* Sc₅ZnNi₄ (space group P4mm): ML-r2SCAN modulus of rigidity (G) 46.3 GPa
* Ba₀.₅Pb₀.₅TiO₃/SrZrO₃ heterojunction, pseudomorphic on PbSn₀.₅Ti₀.₅O₃(001): an ML model of a dielectric-dependent hybrid+SOC (remark: this method failed a lab check) barrier height for electrons going from Ba₀.₅Pb₀.₅TiO₃ to SrZrO₃ 1.99 eV
* amorphous SiO₂/HfO₂ gate stack with 75% Dy–25% B oxide dipole layer: ML-r2SCAN (remark: a learned potential made the glass; this method failed a lab check; the HfO2 is largely crystalline) change in threshold voltage -0.310 V
* P-4m2 AlGaAs2(100) [zincblende (110)] on P-421m BaSe3(001): ML-r2SCAN+rVV10 with HSE06 band edges barrier height for holes going from AlGaAs₂ to BaSe₃ 0.78 eV
* cubic Xe(100)/orthorhombic Sb₂Se₃(100): ML-r2SCAN+rVV10 (remark: this method failed a lab check) ideal work of separation 0.13 J/m^2
* Mn₂SnS₄ (space group Pnma): ML-r2SCAN and HSE06 electronic contribution to the dielectric constant 6.25
* (10-10)-oriented TlInMo₂O₈ surface (space group P-3m1), from the bulk band edges: ML-HSE06 ionisation energy 9.65 eV
* Ni(111) contact to monolayer α-In₂Se₃ (tetrahedral In down): ML-r2SCAN+rVV10 W_ad (unrelaxed) 1.28 J/m^2
* Fm-3m SrO(100) on R-3m CuGaO2(01-12): ML-r2SCAN+rVV10 (remark: this method failed a lab check) ideal work of separation 0.91 J/m^2
* CrZrP₂ (space group P2₁/m): ML-r2SCAN E_form -1.01 eV per atom
* cubic GeTe(100)/rhombohedral Ga₃PO₇(11-20) junction: ML-r2SCAN+rVV10 with HSE06 band edges barrier height for holes going from GeTe to Ga₃PO₇ 3.99 eV
* body-centered cubic niobium, dilute W solute: ML-r2SCAN solution energy relative to the elemental solute -0.05 eV